Rough figures, taken from calculations and perturbed at random

fluorite-type CoSi2, interstitial C (C(i)) diffusion by approximate r2SCAN (remark: The final single points moved r2SCAN's barrier by -0.31 eV, so it depends on the k-points, or on which electronic state a run finds; In r2SCAN a form with the displaced host atom further from the guest, or the host further rearranged, lies up to 0.5 eV below the lowest compact form) → barrier to migration along, but not necessarily only along, [0 1 1] 1.23 eV
MgO (space group Fm-3m), Ca migration by the vacancy mechanism, rock-salt, on Mg's site, paired with a vacancy of Mg, charge -2 by approximate r2SCAN → barrier to long-range migration in three dimensions 2.22 eV
β-N4Si3, interstitial Cr (Cr(i)) diffusion, 2+ charge state, unpaired electrons: 4 by approximate r2SCAN → migration barrier along [0 0 1] 0.36 eV
GaN, interstitial Cl (Cl(i)) diffusion, 1- charge state by approximate HSE06 → migration energy in the (0 0 1) plane 1.33 eV
rutile O2Sn, interstitial Na (Na(i)) diffusion, 1+ charge state by approximate HSE06 → migration barrier along [0 0 1] 0.44 eV
bixbyite O3Y2, interstitial Ga (Ga(i)) diffusion, 3+ charge state by approximate r2SCAN → barrier to long-range migration in three dimensions 1.27 eV
GaSb, interstitial Co (Co(i)) diffusion, 1+ charge state, unpaired electrons: 2 by approximate r2SCAN (remark: The search reached its limit of time before it had tried every likely hop, so a lower path is likelier than usual) → barrier to long-range migration in three dimensions 0.13 eV
corundum Al2O3, interstitial Cu (Cu(i)) diffusion, 2+ charge state, unpaired electrons: 1 by approximate r2SCAN → barrier to long-range migration in three dimensions 1.96 eV
SeZn, interstitial In (In(i)) diffusion, 3+ charge state by approximate HSE06 → barrier to long-range migration in three dimensions 1.71 eV
zircon-type HfO4Si, interstitial In (In(i)) diffusion, 3+ charge state by approximate r2SCAN → migration barrier along [0 0 1] 0.75 eV
AlN (space group P63mc), O migration by the vacancy mechanism, wurtzite, on N's site, paired with a vacancy of N, charge +2 by approximate r2SCAN (remark: The guest and the vacancy have formal charges of one sign, so they may repel, and be kept together only by the definition) → migration energy in the (0 0 1) plane 4.7 eV
SnO (space group P4/nmm), S migration by the interstitial mechanism, tetragonal, charge 0 by approximate HSE06 → migration energy in the (0 0 1) plane 0.81 eV
BN (space group F-43m), H migration by the interstitial mechanism, zinc-blende, charge -1 by approximate r2SCAN → barrier to long-range migration in three dimensions 1.2 eV
SiC (space group F-43m), H migration by the interstitial mechanism, 3C, charge -1 by approximate r2SCAN (remark: The final single points moved r2SCAN's barrier by -0.21 eV, so it depends on the k-points, or on which electronic state a run finds; At the lowest form or the saddle a carrier is only weakly bound, and spreads over much of the supercell) → barrier to long-range migration in three dimensions 1.2 eV
wurtzite BeO, V(O)-mediated C(O) diffusion, 2- charge state by approximate r2SCAN (remark: At the highest saddle the closed shell isn't the lowest electronic state) → migration energy in the (0 0 1) plane 5.49 eV